Properties predicted by machine learning (not calculations)

## CuMo3O10·H2O in Pnma, #62
ML-r²SCAN+U, with PBEsol+U's ε∞ results
εs: 11.1